A fitted model's guesses for materials that may not exist (not simulated directly)

Q: What does ML-r2SCAN with HSE06 band edges give for an As-on-Ir antisite defect in AlIn₅As₇Ir [No. 215] (remark: further charges may be stable)?
A: The transition level above valence band (0/-1) is 0.74 eV.